Estimated by a model fitted to DFT

Compound  Method  Remark  Work of separation W_sep [J/m2]
I4/mmm TiH2(112) on P42/mnm SnO2(110)  ML-estimated r2SCAN+rVV10  this method failed a lab check: work of separation  2.33
CsCl-type PrCd (100)/cubic Cs2PbCl6 (111) stack  ML-estimated r2SCAN+rVV10  this method failed a lab check: work of separation  1.98
cubic SrTl (100)/cubic V3Ge (100) stack  ML-estimated r2SCAN+rVV10  -  2.1
L12 HfIr3 (111)/fcc Cu (111) stack  ML-estimated r2SCAN+rVV10  -  3.93